Surrogate-model predictions

Crystal, Theory, Remark, Work of separation W_sep [J/m2]
Fm-3m LiF(100) on Pbam Bi2Al4O9(001), estimated r2SCAN+rVV10, -, 0.3
fluorite CaF2(111)/trigonal CaMg2As2(0001), estimated r2SCAN+rVV10, -, 0.5
P63/mmc Ti(0001) on Fm-3m PrH2(111), estimated r2SCAN+rVV10, -, 2.4
orthorhombic NbB(010)/tetragonal W5Si3(101), estimated r2SCAN+rVV10, -, 5.2
MAX-phase Ti2AlN(0001)/bcc Ra(110), estimated r2SCAN+rVV10, -, 1.6
F-43m AlAs(110) on Fm-3m CrN(100), estimated r2SCAN+rVV10, -, 1
Pna21 ZnCl2(110) on I41/amd TbVO4(110), estimated r2SCAN+rVV10, -, 0.9
hexagonal VB2(10-11)/orthorhombic Ru4Si3(001), estimated r2SCAN+rVV10, -, 3.5
Pnnm FeAs2(101) on I-4 ZnGa2Te4(100), estimated r2SCAN+rVV10, -, 0.7
hexagonal Nb3Te4(10-10)/δ-NbN(100), estimated r2SCAN+rVV10, -, 1.4
In(101) coating on ilmenite-structured ZnTiO3(0001), estimated r2SCAN+rVV10, this method failed a lab check: a work of adhesion's change between two substrates, 0.7
cubic LaH2(111)/cubic SrMg(110), estimated r2SCAN+rVV10, -, 1
cubic YIr2(111)/TaN(11-20) (P-62m), estimated r2SCAN+rVV10, -, 3.2
monoclinic Hf2Te(001)/CsCl-type YbIn(110), estimated r2SCAN+rVV10, -, 1.3
hcp Lu(10-11)/orthorhombic PdGe(111), estimated r2SCAN+rVV10, -, 3.9
orthorhombic Pd3B(001)/tetragonal CoPt(001), estimated r2SCAN+rVV10, -, 3.5
CuPd(110) on KBr(110) (rock salt structure), estimated r2SCAN+rVV10, this method failed a lab check: a work of adhesion's change between two substrates, 0.6
orthorhombic CrB(021)/rhombohedral BaGeF6(01-12), estimated r2SCAN+rVV10, this method failed a lab check: work of separation, 1.3
orthorhombic PdSe2(001)/monoclinic AlNbO4(001), estimated r2SCAN+rVV10, -, 0.3
hexagonal Hf(0001)/cubic MgAg(100), estimated r2SCAN+rVV10, -, 2.7
cubic NiAl(110)/tetragonal TaO2(100), estimated r2SCAN+rVV10, -, 1.3
hcp Tl(10-10)/tetragonal Mn2Au(001), estimated r2SCAN+rVV10, -, 1.8
hexagonal YCu5(10-10)/tetragonal MoO2(100), estimated r2SCAN+rVV10, -, 2.6
antifluorite K2Te(110)/cubic RbBr(100), estimated r2SCAN+rVV10, -, 0.2